Estimated by a model fitted to DFT

Calculations on Li(111) (Im-3m)/Ca3VN3(010) (Cmcm) with ML-estimated r2SCAN+rVV10 (remark: this method failed a lab check: work of separation) yield a W_sep of 1.11 J m⁻².
With ML-estimated r2SCAN+rVV10, we obtain for TiAl(001) (P4/mmm)/Ir3Si(001) (I4/mcm) a W_sep of 6.48 J m⁻².
With ML-estimated r2SCAN+rVV10, we obtain for Fm-3m YB12(110) on Im-3m Cr(100) a W_sep of 5.27 J m⁻².
With ML-estimated r2SCAN+rVV10, we obtain for CaPtF6(01-12) (R-3)/Ge(110) (Fd-3m) a W_sep of 0.82 J m⁻².
Calculations on P4/mmm NbIr(110) on P-3m1 Er2O2Se(0001) with ML-estimated r2SCAN+rVV10 (remark: this method failed a lab check: work of separation) yield a W_sep of 2.11 J m⁻².
Calculations on ScSe(100) (Fm-3m)/SrNb2O6(010) (P21/c) with ML-estimated r2SCAN+rVV10 (remark: this method failed a lab check: work of separation) yield a W_sep of 1.08 J m⁻².
Calculations on Fd-3m NdPt2(111) on R-3m LiCoO2(0001) with ML-estimated r2SCAN+rVV10 (remark: this method failed a lab check: work of separation) yield a W_sep of 2.42 J m⁻².
Calculations on Pm-3m MgPd(100) on F-43m BeS(100) with ML-estimated r2SCAN+rVV10 (remark: this method failed a lab check: work of separation) yield a W_sep of 1.49 J m⁻².
Calculations on Pm-3m LaB6(111) on Fm-3m K2Te(111) with ML-estimated r2SCAN+rVV10 (remark: this method failed a lab check: work of separation) yield a W_sep of 0.78 J m⁻².
With ML-estimated r2SCAN+rVV10, we obtain for F-43m InP(100) on P4/nmm SnO(001) a W_sep of 0.46 J m⁻².
Calculations on Ti2GaN(0001) (P63/mmc)/Pd2B(110) (Pnnm) with ML-estimated r2SCAN+rVV10 yield a W_sep of 3.96 J m⁻².
Calculations on Ni3Se2(10-11) (R32)/SrMg(100) (Pm-3m) with ML-estimated r2SCAN+rVV10 yield a W_sep of 2.53 J m⁻².
With ML-estimated r2SCAN+rVV10, we obtain for Cs(110) (Im-3m)/Cd(0001) (P63/mmc) a W_sep of 0.6 J m⁻².
With ML-estimated r2SCAN+rVV10, we obtain for Pm-3m ZrIr3(110) on F-43m BAs(110) (remark: this method failed a lab check: work of separation) a W_sep of 4.06 J m⁻².
With ML-estimated r2SCAN+rVV10, we obtain for LaPb3(110) (Pm-3m)/CaO(100) (Fm-3m) (remark: this method failed a lab check: work of separation) a W_sep of 0.77 J m⁻².
Calculations on Ir4Si5(001) (P21/m)/Pt2Ge3(100) (Pnma) with ML-estimated r2SCAN+rVV10 yield a W_sep of 3.51 J m⁻².